formula & symmetry & theory & energy gain of the FM state over the most stable alternative spin configuration [meV per magnetic atom] \\
\hline
GdNb3O9 & Pnma & ML-r2SCAN & 0 \\
Mn6ZnIn3TeMo9O24 & R-3m & ML-r2SCAN & -165 \\